Estimates, from a fitted model

# ML-estimated transverse velocity [km/s]; ML-estimated modulus of rigidity [GPa]
TlBr<sub>3</sub> (thallium tribromide) | 1.0 5.7
TlAlNb0.4Te1.6 | 1.5 16
Ir0.3Rh0.7 | 3.5 180
Li<sub>4</sub>Ga<sub>2</sub>O<sub>5</sub> | 3.8 53
Ca2MgAs2 | 3.0 30
Mg<sub>2</sub>Si<sub>0.49</sub>Sn<sub>0.425</sub>Ge<sub>0.075</sub>Bi<sub>0.01</sub> | 3.7 40
Ga<sub>0.03</sub>Ge<sub>0.97</sub>Te | 1.9 20
Rb<sub>2</sub>AgCl<sub>3</sub> | 1.5 8
Au<sub>10</sub>C<sub>3</sub>BrN | 1.2 17
Pr2La3Pt9P7 | 2.1 52
Ni<sub>4</sub>Sb<sub>5.58</sub>Sn<sub>6.42</sub> | 2.4 42
O<sub>0.69</sub>P<sub>0.31</sub> | 3.0 24
Sc<sub>2</sub>Co<sub>6</sub>Si<sub>5</sub>O<sub>19</sub> | 3.9 67
MgPdN2 (Pna21) | 3.4 65
Ti2Ge8Rh9 | 2.8 75
La<sub>3</sub>Sc<sub>5</sub>O<sub>12</sub> | 3.9 80
Ba3Ir2Br12 | 1.3 9
TiCoP | 4.5 120
GaIn<sub>4</sub>N<sub>4</sub>H<sub>10</sub> | 2.1 16
Cu<sub>0.4</sub>Li<sub>0.6</sub>InS<sub>2</sub> (I-42d, No. 122) | 2.3 22
SmTlTe<sub>2</sub> (Fm-3m, No. 225) | 1.6 19
Cu<sub>3</sub>P<sub>11</sub> | 3.8 50
ScTi<sub>2</sub>C | 4.1 65
TaAg<sub>3</sub> (I4/mmm, No. 139) | 1.9 47